Compound, Space group, Functional, Room-temperature resistivity [micro-ohm cm]
La3 Pt1 Zn2, P-3m1, ML-PBEsol+SOC, 92
Ni1 Sn1 W1, P-62m, ML-PBEsol+SOC, 84
Au4 Ca1 Mg1, F-43m, ML-r²SCAN, 19
C1 Hf3 In1, Cmcm, ML-PBEsol, 30
C1 Ge3 Zr5, P63/mcm, ML-r²SCAN, 83
Gd1 Mg3 Ni8, R3m, ML-r²SCAN, 19
Cu1 K8 Te1, P3m1, ML-r²SCAN, 10
Cd1 Hf2 N1, Cmcm, ML-r²SCAN, 37